Machine-learning estimates, not calculations

Compound, Functional, Remark, Work of interfacial separation [J/m^2]
Fm-3m Rb2Se(110) on F-43m CdS(100), estimated r2SCAN+rVV10, -, 0.69
film of orthorhombic Pd3B (110) on trigonal SrMg2Bi2 (10-11), estimated r2SCAN+rVV10, this method failed a lab check: work of separation, 1.8
film of orthorhombic IrGe (001) on hexagonal Ru (0001), estimated r2SCAN+rVV10, -, 3.65
film of tetragonal NbPd3 (101) on monoclinic SrBi2O4 (100), estimated r2SCAN+rVV10, this method failed a lab check: work of separation, 1.8